Estimates, from a fitted model

Regarding ErSnF₇ (#4), its ML-estimated dielectric constant is 4.91.
NaLa2NbS6 is known to have a room-temperature ML-estimated atomic volume of 22.6 Å³.
% Yb(SbSe₂)₂: ML-estimated bandgap = 0.62 eV
Among its properties, Ta₀.₁W₀.₉ has an ML-estimated volume modulus of 272 gigapascals.
We take the ML-estimated energy gap of Ca2InCrS5 (Cmc21) to be 2.26 eV.
By comparison, the ML-estimated formation enthalpy of Ca₂Ce₅NbO₁₃ is -3.43 eV/atom.
Does anyone have the ML-estimated Young modulus of Nd₂O₆.₄₄S₀.₅₆Si₂ handy?
It's 132 GPa.
Ru₀.₉₈Ir₀.₀₂Fe has a room-temperature ML-estimated thermal conductivity of 77 W/(m K).